(11-20) Al₃BC₃ surface (space group P6₃cm)
functional: ML-r²SCAN
ionization potential: 4.8 eV